Surrogate-model predictions

Calculations on a film of tetragonal Mo₂N(101) on tetragonal Ni₃P(100) with estimated r2SCAN+rVV10 yield a work per unit area to separate the interface into two free surfaces of 5.16 J m-2. With estimated r2SCAN+rVV10, we obtain for a film of tetragonal TiAl₃(112) on tetragonal Hf₃Ge(110) a work per unit area to separate the interface into two free surfaces of 3.74 J m-2. Calculations on a film of hexagonal PdTe(10-10) on cubic HfN(100) with estimated r2SCAN+rVV10 yield a work per unit area to separate the interface into two free surfaces of 1.49 J m-2. With estimated r2SCAN+rVV10, we obtain for a film of hexagonal TaSi₂(10-10) on tetragonal RuO₂(110) a work per unit area to separate the interface into two free surfaces of 3.62 J m-2. With estimated r2SCAN+rVV10, we obtain for a film of tetragonal Co₂B(211) on hexagonal Tb(10-10) a work per unit area to separate the interface into two free surfaces of 4 J m-2. Calculations on a film of hexagonal Co(0001) on cubic InSb(110) with estimated r2SCAN+rVV10 (remark: this method failed a lab check: work of separation) yield a work per unit area to separate the interface into two free surfaces of 1.81 J m-2. With estimated r2SCAN+rVV10, we obtain for a film of cubic HfC(100) on cubic HoTl(100) a work per unit area to separate the interface into two free surfaces of 2.44 J m-2. Calculations on a film of cubic MgAu(110) on tetragonal CuAl₂(110) with estimated r2SCAN+rVV10 yield a work per unit area to separate the interface into two free surfaces of 1.98 J m-2. With estimated r2SCAN+rVV10, we obtain for a film of hexagonal TaB₂(10-11) on cubic YRh₂(110) a work per unit area to separate the interface into two free surfaces of 3.66 J m-2. Calculations on a film of orthorhombic YGe(010) on cubic K₂Se(110) with estimated r2SCAN+rVV10 (remark: this method failed a lab check: work of separation) yield a work per unit area to separate the interface into two free surfaces of 0.6 J m-2. Calculations on a film of TiSi₂(001) [Cmcm] on orthorhombic BaPdS₂(110) with estimated r2SCAN+rVV10 (remark: this method failed a lab check: work of separation) yield a work per unit area to separate the interface into two free surfaces of 0.74 J m-2. With estimated r2SCAN+rVV10, we obtain for a film of TiSi₂(021) [Cmcm] on trigonal SrMg₂As₂(0001) (remark: this method failed a lab check: work of separation) a work per unit area to separate the interface into two free surfaces of 1.08 J m-2.